Predictions of a model fitted to DFT for real and hypothetical materials

ML-r²SCAN gives PtSi on N-terminated diamond(001) a specific interface energy γi of 3.13 J m-2.
ML-r²SCAN gives Ta on 6H-SiC(0001) a specific interface energy γi of 0.88 J m-2.
ML-r²SCAN gives the ScNiGa2/AlN (0001) interface a specific interface energy γi of 1.64 J m-2.
ML-r²SCAN predicts that Sn on AlGaN2(000-1) has a specific interface energy γi of 1.61 J m-2.